Machine-learning estimates, not calculations

ML-estimated HSE06 gives hafnium on the boron site next to zirconium on the boron site in hexagonal boron nitride an association energy for Fermi level in the middle of the gap (> 0 is attractive) of -0.05 eV.
ML-estimated HSE06 gives chlorine on the oxygen site next to a lanthanum antisite on the oxygen site in hexagonal lanthanum oxide an association energy for Cl_O^• + La_O′ -> (Cl_O–La_O)^× (> 0 is attractive) of 0.66 eV.
surrogate HSE06 predicts that gallium on the zinc site next to indium on the zinc site in ZnTe (zinc telluride) has an association energy for neutral pair from neutral constituents (> 0 is attractive) of 0.78 eV.
ML-estimated HSE06 predicts that an iron interstitial next to an oxygen interstitial in tungstenite (tungsten disulfide) [P63/mmc, hexagonal] has an association energy for Fe_i^• + O_i′′ -> (Fe_i–O_i)′ (> 0 is attractive) of 1.3 eV.